Ti4HfO4N (Fm-3m): ML-estimated Poisson's ratio = 0.24

Moreover, TiV2 has an ML-estimated Poisson's ratio of 0.38.